At the ML-r²SCAN level, the Sn3Pt2Zr(112) surface (No. 115) shows a workfunction of 4.43 eV. At the ML-r²SCAN level, YIn3 on α-Ga2O3(0001) shows a specific interface energy γi of -2.46 J/m^2. At the ML-r2SCAN+rVV10 level, CoB(110)/NaCl(100) (remark: this method failed a lab check) shows a separation work of 0.52 J/m^2. According to ML-r2SCAN+rVV10, the Be–Hg antisite pair in BeHgTe2 (No. 122) (charge: 0) has an E_f (close antisite pair) of 0.46 eV. At the ML-r2SCAN+rVV10 level, BeTe(111)B/ZnTe(110) (remark: this method failed a lab check) shows a separation work of 0.45 J/m^2. At the ML model of a learned potential level, amorphous Sb33Te51S16 shows a mass density (ρ) of 5.62 g/cm^3. At the ML-r2SCAN+rVV10 level, amorphous Ta43Si38Al19 oxide (remark: a learned potential made the glass) shows a mass density (ρ) of 4.78 g/cm^3. At the ML-r²SCAN level, the (10-1) surface of Li6SeO5 (C2/m) (from the bulk band edges) shows an ionization energy of 4.88 eV. According to ML-r²SCAN, the AlTiCo2(100) surface (No. 225) has a *NH3 adsorption energy ΔE from r2SCAN of -1.16 eV. At the ML-r²SCAN level, Al2O3 with a Mo3V metal gate (remark: a learned potential made the glass) shows a W_sep (unrelaxed) of 2.39 J/m^2. At the ML-r²SCAN level, Zn2ScY3 (No. 26) shows a predicted energy gap of 0.00 eV. At the ML-r2SCAN+rVV10 with HSE06 band edges level, a Ti5Te4(110) contact to CdO(100) (remark: this method failed a lab check) shows an n-type barrier height of -0.99 eV. At the ML-r²SCAN level, Cr4GaNaS8 (No. 216) (remark: without LO-TO splitting) shows a highest-frequency Γ mode without LO–TO splitting of 386 cm⁻¹. At the ML-r²SCAN level, ScPmSiO5 (No. 19) (remark: without LO-TO splitting) shows a highest-frequency Γ mode without LO–TO splitting of 983 cm⁻¹. At the ML-r2SCAN+rVV10 level, the Sm2SrGe4O12(110) surface (No. 125) (remark: 4f levels left out) shows an ionization energy of 5.79 eV. At the ML-r²SCAN level, O in Cu at 650 K shows a grain boundary segregation free energy of -0.83 eV.